# A fitted model's guesses for possibly hypothetical materials (not first-principles results)

1. interface between LaSi and 3C-SiC(001): ML-r2SCAN with HSE06 band edges (remark: this method failed a lab check) Schottky barrier Φn 0.42 eV
2. Mo3Si on CdTe(110): ML-r2SCAN with HSE06 band edges (remark: this method failed a lab check) Schottky barrier Φn 0.05 eV
3. VGe2 on GaAs(110): ML-r2SCAN with HSE06 band edges (remark: this method failed a lab check) Schottky barrier Φn 0.64 eV
4. Pt2Ge on AlN(000-1): ML-r2SCAN with HSE06 band edges (remark: this method failed a lab check) Schottky barrier Φn 3.06 eV